Calculated results with some random noise added

Calculations on Ge migration by the vacancy mechanism in SiC in P63mc (4H, on Si's site, paired with a vacancy of Si, charge 0, unpaired electrons: 2) with approximate hybrid DFT (HSE06) yield an Em (along [2 1 0] and possibly other directions) of 5.08 eV. Calculations on N migration by the vacancy mechanism in BeO in P63mc (wurtzite, on O's site, paired with a vacancy of O, charge +1) with approximate DFT (r2SCAN) yield a barrier to migration along the (0 0 1) plane of 2.35 eV. With approximate DFT (r2SCAN), we obtain for Au diffusing interstitially in rutile germanium(IV) oxide (q=+1) a barrier to migration in the [0 0 1] direction of 0.76 eV. Calculations on Mg migration by the interstitial mechanism in La2O3 in P-3m1 (hexagonal, charge +2) with approximate DFT (r2SCAN) (remark: The lowest form's or the saddle's largest moves, in the smaller cell and then in HSE06, add up to over 0.8 Å, so HSE06's value is less sure) yield a barrier to migration along the (0 0 1) plane of 0.91 eV. With approximate DFT (r2SCAN), we obtain for Ta diffusing interstitially in diamond-cubic germanium (q=+2, unpaired electrons: 3) an energy barrier for three-dimensional migration of 1.54 eV.